# Output of a DFT surrogate for real and hypothetical materials

We ran ML-r²SCAN on CaGa10S16 (R3m) and found that its mean lattice thermal conductivity with one isotope of each element at 300 K by the Boltzmann equation in r2SCAN is 1.84 W/(m K).
We ran ML-r²SCAN on a NbSn electrode on amorphous Al2O3, interfacial oxygen 4.5 nm⁻² (remark: a learned potential made the glass) and found that its unrelaxed work of separation is 1.74 J/m².
When SrLaZrON glass (27.8 at.% Sr, 13.9 at.% La, 6.2 at.% Zr, 33.8 at.% O and 18.2 at.% N) is calculated with ML-r2SCAN+rVV10 (remark: a learned potential made the glass), the density is 4.99 g/cm³.
We ran ML-HSE06 on C on As's site in BeCdSn2As4 (I-4) (remark: further charges may be stable) and found that its transition level above valence band (0/-1) is 0.01 eV.